Surrogate-model predictions for known or invented materials:

Ca3P2 (calcium phosphide) in #12 by ML-r2SCAN+rVV10 → electron effective mass 0.88 electron masses
Si9Ge3H13BrO2 in #12 by ML-r2SCAN+rVV10 → bulk modulus 12.0 GPa